formula, symmetry, case, theory, remark, result
YPd2Ni2, I4/mmm, -, ML-DFT-r2SCAN, -, room-temperature resistivity 13.6 μΩ cm
monoclinic NbTlSe5, No. 14, (10-1)-oriented surface, ML-DFT-r2SCAN, -, E_surf 0.11 J/m2
monoclinic ZnBeAs4, No. 5, -, ML-r2SCANh, without LO-TO splitting, highest phonon wavenumber at q = 0 (without LO–TO splitting) 513 cm-1
Sn(100) (I41/amd)/GeSe(100) (Pnma), -, -, ML-r2SCAN+rVV10, this method failed a lab check, separation work 0.48 J/m2
cubic GaTiCr2, No. 225, (311)-oriented surface, ML-DFT-r2SCAN, -, work function Φ 3.79 eV
Ni7V16O48, P-1, -, ML-r2SCAN+U and HSE06, -, high-frequency dielectric constant 5.54
tetragonal MoZrBa2O6, No. 139, -, ML-r2SCAN+U, without LO-TO splitting, highest phonon wavenumber at q = 0 (without LO–TO splitting) 787 cm-1
81.3SiO2·7Al2O3·11.8GeO2 glass, -, -, ML-r2SCAN+rVV10, a learned potential made the glass, elastic modulus 67 GPa
tetragonal Ti2SrRaO6, No. 107, "neutral missing strontium atom (v_Sr), Sr-rich", ML-DFT-r2SCAN, -, formation energy E_f 9.27 eV
ZnBeTe2, I-42d, Te on Zn's site, ML-DD-RSH-CAM, further charges may be stable, (0/-) level relative to the valence band maximum 1.80 eV
Ba5Y10Zn4In3, P-43m, -, ML-DFT-r2SCAN, -, bulk modulus K 35.7 GPa
orthorhombic SnAg2SiS4, No. 31, -, ML-DFT-r2SCAN, -, ε(0) 16.8
amorphous Si38Pb35W27, -, -, ML-DFT-r2SCAN, a learned potential made the glass, density ρ 9.69 g/cm³
Sc3RuC4/ZnO(000-1) interface, -, -, ML-r2SCAN with HSE06 band edges, this method failed a lab check, electron Schottky barrier -0.10 eV
monoclinic Hf2CrS4, No. 12, "sulfur vacancy diffusion, path: the easiest", ML-r2SCAN+rVV10 on a learned potential's paths, -, diffusion barrier 1.75 eV
Pmmn Cu3Al(100) on P213 FeSi(100), -, -, ML-r2SCAN+rVV10 with HSE06 band edges, this method failed a lab check, electron Schottky barrier 0.80 eV